Predictions of a model fitted to DFT for materials that may not exist (not first-principles results)

Ir6 Se5 (Ibam, no. 72), (0 1 0) face / ML-DFT (r2SCAN) / E_ads(C) from r2SCAN 3.08 eV
Bi1 Sb1 Se2 Te1 (R3m, no. 160) / ML-hybrid DFT (HSE06) / high-frequency dielectric constant ε∞ 20.4